All results below come from a machine-learned surrogate that estimates what the named method would give; none is a calculation or measurement. Some random noise has been added.

ML-predicted HSE06 predicts the trap binding energy (last interstitial only, all species neutral, positive if trapped) for silicon containing a single Zr interstitial attached to a single Se3V defect to be 2.00 eV.
ML-predicted r2SCAN puts the relaxed film-substrate work of separation for Ag(001)/TaN(10-10) (tungsten carbide structure) with an amount of B equivalent to 1.09 ML between film and substrate (remark: not checked against measurements) at 1.24 J/m2.
When the nearest-neighbour pair of a single Mg atom replacing Ge and a substitutional H atom in Ge is treated with ML-predicted HSE06, the binding energy (drop in energy from two distant neutral defects to one neutral pair) is 1.69 eV.
For the binding energy (energy released when two neutral defects form a neutral pair) of the 1NN complex of an extra Mn atom between lattice sites with Ni at an interstitial site in polar orthorhombic HfO2, ML-predicted HSE06 yields 0.4 eV.
Question: For wurtzite BeO with a single Te atom replacing O sitting right next to one Ta atom in place of a host Be atom, what is the neutral-state binding energy in ML-predicted HSE06? Answer: 0.54 eV.
The ML-predicted r2SCAN result for the interface segregation energy (referenced to the dopant inside the semiconductor, negative if the best interface site attracts it) of a substitutional Te atom in the interfacial region of IrO2/Si(110) (remark: an idealized interface) is -3.7 eV.
When an interstitial Na atom and substitutional Ni on the Al site in adjacent positions in the zinc-blende AlAs lattice is treated with ML-predicted HSE06, the neutral binding energy (referenced to the two isolated neutral defects, positive if pairing is favoured) is 0.9 eV.
The ML-predicted r2SCAN+rVV10 value of the work of separation after relaxation for W(110)/TaN(110) (rock salt structure) with P at a dose of 3.7e14 cm^-2 between film and substrate (remark: this method has passed no lab check, and failed one on pairs that react) is about 3.3 J/m2.
At the ML-predicted HSE06 level, the complex binding energy (sum of the two neutral formation energies minus that of the neutral pair) for one Pd atom in place of a host Ge atom and substitutional Te side by side in Ge (Fd-3m) is 2.4 eV.
For the nearest-neighbour configuration of the Si monovacancy and Ga occupying one Zr site in ZrSiO4 (remark: all defects neutral), the defect-defect binding energy at the ML-predicted HSE06 level of theory is about 0.1 eV.
For the neutral-state binding energy of substitutional Bi on the Ge site next to Co occupying one Ge site in GeO2 (P3121), ML-predicted HSE06 yields about 4.60 eV.
